According to ML-r2SCAN+U, tetragonal CeVO₄ (I4₁/amd) has an effective mass of electrons of 1.98 m₀. At the ML-r2SCAN level, SrAsCuSe₂S (Cmcm) shows an effective mass of electrons of 0.33 m₀. At the ML-r2SCAN+U level, K4Mn2CrRhCl12 (I4/m) shows an effective mass of electrons of 2.64 m₀. At the ML-r2SCAN level, Gd₄Si₃S₁₂ (P2₁/c) shows an effective mass of electrons of 13.6 m₀. At the ML-r2SCAN+U level, CoS₂H (R3̄m) shows an effective mass of electrons of 0.75 m₀. According to ML-r2SCAN+rVV10, CsF (Fm-3m) has an effective mass of electrons of 0.45 m₀. At the ML-r2SCAN+rVV10 level, GaSF (P3m1) shows an effective mass of electrons of 0.38 m₀. At the ML-r2SCAN level, RbPtAtO6 (P312) shows an effective mass of electrons of 2.03 m₀. According to ML-r2SCAN+rVV10, C₁₂F₈Cl₂N₂ (P2) has an effective mass of electrons of 4.2 m₀. According to ML-r2SCAN, MgTiCu2Sn2 (I-42d) has an effective mass of electrons of 0.84 m₀. At the ML-r2SCAN level, NaMgB₅O₉ (P2₁/c) shows an effective mass of electrons of 0.62 m₀. At the ML-r2SCAN+rVV10 level, AuCrS₄ (P2/m) shows an effective mass of electrons of 0.65 m₀. At the ML-r2SCAN level, AcCrO₄ (P2₁/c) shows an effective mass of electrons of 6.6 m₀. According to ML-r2SCAN+rVV10, C6H8BKN4 (Cmc21) has an effective mass of electrons of 3.2 m₀. According to ML-r2SCAN, Fe₇Ta₃O₁₈ (P312) has an effective mass of electrons of 9.0 m₀. According to ML-r2SCAN+U, KTP-type KVO(PO₄) has an effective mass of electrons of 5.2 m₀. According to ML-HSE06, Ce₄AmO₁₀ (I4/mmm) has an effective mass of electrons of 10.4 m₀. At the ML-r2SCAN+rVV10 level, C₂H₆F₃NOBa (P2₁/c) shows an effective mass of electrons of 1.88 m₀. According to ML-r2SCAN+rVV10, Ra₃MgH₄Br₄ (P4mm) has an effective mass of electrons of 0.50 m₀. At the ML-r2SCAN+rVV10 level, LaLiS₂ (P2₁/m) shows an effective mass of electrons of 0.64 m₀. At the ML-r2SCAN level, Bi₆ZnO₈(SO₄)₂ (C2) shows an effective mass of electrons of 0.71 m₀. According to ML-r2SCAN+rVV10, C13H13NO2 (P21) has an effective mass of electrons of 6.3 m₀. According to ML-r2SCAN+rVV10, Fr₂Tb₆N₂Te₇ (C2/m) has an effective mass of electrons of 0.62 m₀. According to ML-r2SCAN+U, ZnAl2VO6 (C2/c) has an effective mass of electrons of 8.3 m₀. At the ML-r2SCAN level, K4SrCa2Si3O11 (Pbcm) shows an effective mass of electrons of 0.49 m₀. According to ML-r2SCAN+rVV10, C12Li16FeP2O8 (C2/m) has an effective mass of electrons of 2.47 m₀. According to ML-r2SCAN, Tl₂Th(IO₃)₆ (R3̄) has an effective mass of electrons of 4.0 m₀. At the ML-r2SCAN+U level, NiGa₂O₄ (R3m) shows an effective mass of electrons of 0.29 m₀. According to ML-r2SCAN+rVV10, InSeI (Pca2₁) has an effective mass of electrons of 0.31 m₀. At the ML-r2SCAN level, Li5OsO6 (C2/m) shows an effective mass of electrons of 3.1 m₀. According to ML-r2SCAN+U, Zn₂AlO₂(BO₃) (Pbam) has an effective mass of electrons of 0.39 m₀. At the ML-r2SCAN level, RbLiMnSe2 (I-4m2) shows an effective mass of electrons of 1.92 m₀.